Estimates for ideal, clean interfaces

Mn2Au (110) (I4/mmm) grown on Fe3Al (111) (Fm-3m) was studied in surrogate r2SCAN+rVV10, where its work of separation equals 3.2 J/m². Within surrogate r2SCAN+rVV10, GaAs (111)B (F-43m) grown on MgBe2N2 (0001) (P-3m1) is found to have a work of separation of 0.6 J/m².